Surrogate-model predictions

{"compound": "4H-SiC", "system": "Ca–Si complex (Ca_Si–Si_C)", "method": "ML-estimated hybrid DFT (HSE06)", "pairing energy (neutral pair from neutral constituents, positive = bound) [eV]": 1.18}
{"compound": "diamond cubic Si", "space_group": "Fd-3m", "system": "S on Si's site next to interstitial Cr", "method": "estimated hybrid DFT (HSE06)", "pairing energy (neutral pair from neutral constituents, positive = bound) [eV]": 1.4}
{"compound": "monoclinic HfO2", "space_group": "#14", "system": "Si substitutional on Hf neighboring interstitial vanadium", "method": "surrogate hybrid DFT (HSE06)", "pairing energy (neutral pair from neutral constituents, positive = bound) [eV]": 1.4}
{"compound": "CuAu-type In0.5Ga0.5As", "system": "Na–Te complex (Na_Ga–Te_As), ordered mixed crystal", "method": "ML-hybrid DFT (HSE06)", "pairing energy (neutral pair from neutral constituents, positive = bound) [eV]": 1.19}
{"compound": "c-In2O3", "system": "Be–Ni complex (Be_In–Ni_i)", "method": "ML-estimated hybrid DFT (HSE06)", "pairing energy ((Be_In-Ni_i)^• from Be_In′ + Ni_i^••, positive = bound) [eV]": 1.93}
{"compound": "MgO", "space_group": "#225", "system": "F–P complex (F_O–P_O)", "method": "ML-hybrid DFT (HSE06)", "pairing energy ((F_O-P_O)^• from F_O^• + P_O^×, positive = bound) [eV]": 0.22}
{"compound": "h-BN", "space_group": "#194", "system": "Cu–H complex (Cu_i–H_i)", "method": "ML-estimated hybrid DFT (HSE06)", "pairing energy (neutral pair from neutral constituents, positive = bound) [eV]": 4.01}
{"compound": "ordered Hf0.5Zr0.5O2", "space_group": "#7", "system": "Ca–Cd complex (Ca_Hf–Cd_Zr), ordered mixed crystal", "method": "ML-hybrid DFT (HSE06)", "pairing energy (neutral pair from neutral constituents, positive = bound) [eV]": 0.89}
{"compound": "alpha-quartz SiO2", "space_group": "P3221", "system": "Nb on Si's site next to Nb on Si's site", "method": "surrogate hybrid DFT (HSE06)", "pairing energy (n-type limit, EF = Ec, positive = bound) [eV]": 0.44}
{"compound": "wurtzite GaN", "space_group": "#186", "system": "Be–F complex (Be_i–F_i)", "method": "surrogate hybrid DFT (HSE06)", "pairing energy ((Be_i-F_i)^• from Be_i^•• + F_i′, positive = bound) [eV]": 1.62}
{"compound": "alpha-quartz GeO2", "system": "Na–P complex (Na_Ge–P_Ge)", "method": "estimated hybrid DFT (HSE06)", "pairing energy ((Na_Ge-P_Ge)^•• from Na_Ge^• + P_Ge^•, positive = bound) [eV]": 0.55}
{"compound": "diamond (C)", "system": "N–O complex (N_i–O_i)", "method": "ML-hybrid DFT (HSE06)", "pairing energy (neutral pair from neutral constituents, positive = bound) [eV]": 2.36}
{"compound": "monoclinic ZrO2", "system": "Mn–Li complex (Mn_Zr–Li_i)", "method": "ML-hybrid DFT (HSE06)", "pairing energy ((Mn_Zr-Li_i)^•• from Mn_Zr^• + Li_i^•, positive = bound) [eV]": 0.13}
{"compound": "c-BAs", "system": "Ta–vacancy complex (Ta_B–V_B)", "method": "surrogate hybrid DFT (HSE06)", "pairing energy (neutral pair from neutral constituents, positive = bound) [eV]": 2.59}
{"compound": "ZrSiO4", "space_group": "#141", "system": "Be–Li complex (Be_Zr–Li_Si)", "method": "ML-predicted hybrid DFT (HSE06)", "pairing energy ((Be_Zr-Li_Si)′ from Be_Zr′ + Li_Si^×, positive = bound) [eV]": 1.92}
{"compound": "ceria (CeO2)", "space_group": "#225", "system": "Hf–Zr complex (Hf_Ce–Zr_Ce)", "method": "estimated hybrid DFT (HSE06)", "pairing energy ((Hf_Ce-Zr_Ce)^•• from Hf_Ce^• + Zr_Ce^•, positive = bound) [eV]": 0.3}
{"compound": "cubic Y2O3", "space_group": "Ia-3", "system": "Mn on Y's site next to interstitial H", "method": "surrogate hybrid DFT (HSE06)", "pairing energy (neutral pair from neutral constituents, positive = bound) [eV]": 3.51}
{"compound": "zinc-blende GaAs", "space_group": "F-43m", "system": "Cd on Ga's site next to Sn on Ga's site", "method": "surrogate hybrid DFT (HSE06)", "pairing energy ((Cd_Ga-Sn_Ga)^× from Cd_Ga′ + Sn_Ga^•, positive = bound) [eV]": 0.27}
{"compound": "β-Ga2O3", "space_group": "C2/m", "system": "Mo on Ga's site next to interstitial K", "method": "estimated hybrid DFT (HSE06)", "pairing energy (neutral pair from neutral constituents, positive = bound) [eV]": 0.11}
{"compound": "2H-MoS2", "space_group": "#194", "system": "K–Mn complex (K_i–Mn_i)", "method": "surrogate hybrid DFT (HSE06)", "pairing energy ((K_i-Mn_i)^• from K_i^• + Mn_i^×, positive = bound) [eV]": 0.07}
{"compound": "α-Al2O3", "space_group": "R-3c", "system": "Li on Al's site next to Sn on Al's site", "method": "ML-predicted hybrid DFT (HSE06)", "pairing energy ((Li_Al-Sn_Al)′′′ from Li_Al′′ + Sn_Al′, positive = bound) [eV]": -0.57}
{"compound": "cubic ZnSe", "system": "F–Fe complex (F_i–Fe_i)", "method": "ML-predicted hybrid DFT (HSE06)", "pairing energy ((F_i-Fe_i)^• from F_i′ + Fe_i^••, positive = bound) [eV]": 1.08}
{"compound": "wurtzite ZnO", "system": "Hf–In complex (Hf_Zn–In_Zn)", "method": "ML-predicted hybrid DFT (HSE06)", "pairing energy (EF = Ev + Eg/2, positive = bound) [eV]": -0.87}
{"compound": "diamond-cubic Ge", "space_group": "Fd-3m", "system": "Sn on Ge's site next to interstitial F", "method": "ML-predicted hybrid DFT (HSE06)", "pairing energy (n-type limit, EF = Ec, positive = bound) [eV]": -0.01}